Surrogate-model predictions

Compound & Symmetry & Case & Method & Complex binding energy (positive means attraction) for (Fe_Hf–O_i)^-4 formed from Fe_Hf^-2 + O_i^-2 [eV] \\
\hline
monoclinic HfO2 & P2_1/c & iron at the hafnium position complexed with interstitial oxygen (Fe_Hf–O_i) & ML-HSE06 hybrid DFT & -0.48 \\